# Learned estimates of DFT results

SmMoN3 [Pna21] by ML-HSE06 hybrid DFT -> ΔE_f -0.90 eV/atom